Surrogate-model predictions

Crystal & Case & Functional & Remark & Trap level Et − Ev (+/0) [eV] \\
\hline
rutile tin dioxide & Ga_{Sn}-Si_{Sn} pair & ML-predicted HSE06 & shallow levels aren't counted & 0.53 \\